Estimates, from a fitted model

Correction: the ML-estimated Debye temperature θ_D of Cu3NSi is 333 kelvin.
By comparison, the ML-estimated band-gap energy of LiSb0.95Nb0.05Se2 (C2/c) is 0.80 eV.
IIRC the ML-estimated bulk modulus B of Cd2O4Ti is around 135 GPa.
BrN has an ML-estimated modulus of compression that is 14.9 GPa.